Machine-learning estimates, not calculations

Q: What does ML-predicted HSE06 give for the Se_O substitutional defect adjacent to a single Li interstitial in polar orthorhombic HfO2?
A: The energy lowering upon pairing, Se_O(0) + Li_i(+1) → Se_O–Li_i(+1) is 0.19 eV.

Task: estimate the surrogate HSE06 result for the Li_i-Ni_i pair in wurtzite GaN (P63mc) (remark: shallow levels aren't counted).
Answer: +2/+1 level relative to the VBM 1.31 eV

Task: estimate the surrogate HSE06 result for substitutional Y on the Al site with one Si atom in place of a host Al atom as its nearest neighbour in θ-Al2O3.
Answer: binding energy (positive if they attract) (Fermi level at the conduction band's bottom) 0.65 eV

Q: What does ML-HSE06 give for Al at a Si site next to an extra, interstitial Li atom in α-quartz SiO2?
A: The binding energy with the Fermi level at the conduction band's bottom is -0.27 eV.

Q: What does surrogate r2SCAN give for I migration by the vacancy mechanism in CdTe (F-43m) (zinc-blende, on Te's site, paired with a vacancy of Te, charge -1)?
A: The activation energy for migration is 1.86 eV.

Task: estimate the ML-HSE06 result for a nearest-neighbor pair of antimony on the silicon site and palladium replacing a silicon atom in silicon.
Answer: binding energy of the pair in charge state -1 0.69 eV

Task: estimate the ML-predicted HSE06 result for a nearest-neighbor pair of zinc replacing an aluminum atom and zinc on the aluminum site in wurtzite AlN.
Answer: binding energy (positive if they attract) (Zn_Al(-1) + Zn_Al(-1) → Zn_Al–Zn_Al(-2)) -0.6 eV

Q: What does ML-estimated HSE06 give for the As_Si-Mg_Hf pair in HfSiO4 (I41/amd)?
A: The binding energy associated with As_Si(+1) + Mg_Hf(+1) → As_Si–Mg_Hf(+2) is -0.01 eV.